# Learned estimates of DFT results for possibly hypothetical materials (not first-principles results)

Task: estimate the ML-r²SCAN+rVV10 result for LaZn(110) (Pm-3m)/GaS(0001) (P63/mmc) (remark: this method failed a lab check).
Answer: work of separation per unit area 0.99 J/m²

Task: estimate the ML-r²SCAN+rVV10 result for the (0001) surface plane of Hf5Al3 (P63/mcm, no. 193).
Answer: work function φ 3.52 eV

Q: What does ML-r²SCAN+rVV10 with HSE06 band edges give for InGaSb2(100) (P-4m2) [zincblende (110)] on top of RbTbS2(10-14) (R-3m) (remark: 4f levels left out)?
A: The valence band offset of the film with respect to the substrate is 1.82 eV.

Task: estimate the ML-r²SCAN+U result for Na3CrNi2F18 (P21, no. 4).
Answer: effective mass (holes) 22.5 mₑ

Q: What does ML-r2SCAN meta-GGA give for LuSc2B5O12 (Pmna, no. 53)?
A: The predicted electronic band gap is 4.92 eV.

Task: estimate the ML-r²SCAN+rVV10 with HSE06 band edges result for Cs2Se3(010) (Cmc21) on top of NaYS2(10-14) (R-3m).
Answer: valence band offset of the film with respect to the substrate 0.63 eV

Task: estimate the ML-r2SCAN meta-GGA result for crystalline Mn3TaN4 on amorphous Al2O3 with 7 O/nm² between them (remark: a learned potential made the glass; this method failed a lab check).
Answer: effective work function (EWF) 5.63 eV

Q: What does ML-r²SCAN+rVV10 give for the HfN(100)–monolayer MoSe2 interface?
A: The unrelaxed interfacial cleavage energy is 1.35 J/m².

Task: estimate the ML-r²SCAN+U+rVV10 result for CuPoO3 (P-3, no. 147).
Answer: ΔE_f -0.91 eV/atom

Q: What does ML-r2SCAN meta-GGA give for BaCeO3 (Pnma, no. 62) (temperature: 300 K)?
A: The lattice thermal conductivity κ_l in the absence of isotopic disorder is 1.88 W/(m K).

Task: estimate the ML-r2SCAN meta-GGA result for the (112) surface of LaPaO4 (I41/amd).
Answer: ionisation energy 6.20 eV

Q: What does ML-r²SCAN+rVV10 give for Rb2CaZnSb2 (Ibam)?
A: The effective mass (holes) is 1.12 mₑ.

Q: What does ML-r2SCAN meta-GGA give for SrRe3SnBi2O13 (P3m1)?
A: The plasma frequency is 2.10 eV.

Task: estimate the ML-r²SCAN+rVV10 result for the (11-20) surface of Cs3SbTe3S (R3m).
Answer: surface formation energy 0.23 J/m²

Q: What does ML-HSE06 hybrid DFT give for Hf3Zn4Mo2O14 (Pnna, no. 52)?
A: The high-frequency dielectric constant is 4.64.

Task: estimate the ML-r²SCAN+rVV10 with HSE06 band edges result for P21/m V2O5(001) on F-43m GaP(110).
Answer: valence band offset of the film with respect to the substrate -2.16 eV